Surrogate-model predictions

[estimated r²SCAN+rVV10] Heusler Co₂MnSn(110) grown on C15 NdMg₂(110): work of separation per unit area = 2.6 J/m²
[estimated r²SCAN+rVV10] cubic Co₂MnSi(110) grown on fcc Ni(100): work of separation per unit area = 4.4 J/m²
[estimated r²SCAN+rVV10] hexagonal LaCu₂(101̄0) grown on hexagonal Mg(101̄0): work of separation per unit area = 2.1 J/m²
[estimated r²SCAN+rVV10] Pm-3m NdHg(100) on Pmmn Ag3Sn(001): work of separation per unit area = 2.1 J/m²
[estimated r²SCAN+rVV10] Pnma LaYO3(001) on P-4m2 InGaAs2(100) [zincblende (110)]: work of separation per unit area = 1.2 J/m²
[estimated r²SCAN+rVV10] Rh(001) coating on Ga₂O₃(0001) (corundum structure) (remark: this method failed a lab check: a work of adhesion's change between two substrates): interface separation energy = 1.5 J/m²
[estimated r²SCAN+rVV10] fcc Cu(111) grown on tetragonal Cu₂CdSiTe₄(001) (remark: this method failed a lab check: work of separation): work of separation per unit area = 1.2 J/m²
[estimated r²SCAN+rVV10] cubic V₃Ge(100) grown on bcc Nb(110): work of separation per unit area = 4.5 J/m²
[estimated r²SCAN+rVV10] tetragonal Sr₂Nb₅O₉(001) grown on orthorhombic YGe(010): work of separation per unit area = 2.5 J/m²
[estimated r²SCAN+rVV10] R-3 Mo3Te4(10-11) on Fm-3m ThN(110): work of separation per unit area = 1.7 J/m²
[estimated r²SCAN+rVV10] fcc Al(110) grown on tetragonal NbP(101): work of separation per unit area = 2.4 J/m²
[estimated r²SCAN+rVV10] rutile RuO₂(110) grown on monoclinic Ta₂O₅(111) (remark: this method failed a lab check: work of separation): work of separation per unit area = 0.9 J/m²
[estimated r²SCAN+rVV10] tetragonal TiAlN₂(001) [rock salt (100)] grown on rhombohedral Ba₂NF(011̄2) (remark: this method failed a lab check: work of separation): work of separation per unit area = 0.5 J/m²
[estimated r²SCAN+rVV10] P63mc GaN(10-10) on R-3m B6As(01-12): work of separation per unit area = 3 J/m²
[estimated r²SCAN+rVV10] hexagonal Sr(0001) grown on hexagonal Ru(0001): work of separation per unit area = 2.5 J/m²
[estimated r²SCAN+rVV10] tetragonal InBi(001) grown on hexagonal Nb₂AlC(0001): work of separation per unit area = 2.4 J/m²
[estimated r²SCAN+rVV10] hexagonal Nb₂GaC(0001) grown on cubic Rb₂Se(111) (remark: this method failed a lab check: work of separation): work of separation per unit area = 0.8 J/m²
[estimated r²SCAN+rVV10] tetragonal Y₂BiO₂(001) grown on orthorhombic Bi₂GeO₅(110) (remark: this method failed a lab check: work of separation): work of separation per unit area = 2.5 J/m²
[estimated r²SCAN+rVV10] rhombohedral ZnPdF₆(0001) grown on rhombohedral CaPtF₆(011̄2): work of separation per unit area = 0.3 J/m²
[estimated r²SCAN+rVV10] pyroxene-type BiGaO₃(010) grown on M'-GdTaO₄(001): work of separation per unit area = 0.5 J/m²
[estimated r²SCAN+rVV10] tetragonal CdSnP₂(100) grown on rhombohedral BaTiO₃(112̄0): work of separation per unit area = 0.7 J/m²
[estimated r²SCAN+rVV10] tetragonal Ti₅Se₄(100) grown on cubic GeTe(110) (remark: this method failed a lab check: work of separation): work of separation per unit area = 0.4 J/m²
[estimated r²SCAN+rVV10] rutile RuO₂(100) grown on cubic Xe(100) (remark: this method failed a lab check: work of separation): work of separation per unit area = 0.2 J/m²
[estimated r²SCAN+rVV10] scheelite-type HfGeO₄(001) grown on cubic GaAs(100): work of separation per unit area = 0.7 J/m²